Ag2HgSeCl2 (space group Cmc2_1, no. 36) was studied in ML-HSE06, where its estimated band gap equals 2.35 eV.
Within ML-PBE0, Ba2TaO5 (space group Cm, no. 8) is found to have an estimated band gap of 4.66 eV.
Within ML-HSE06, Sr3IrO6 (space group Ia-3, no. 206) is found to have an estimated band gap of 2.10 eV.
LiRaO2 (space group P4/nmm, no. 129) was studied in ML-HSE06, where its estimated band gap equals 3.02 eV.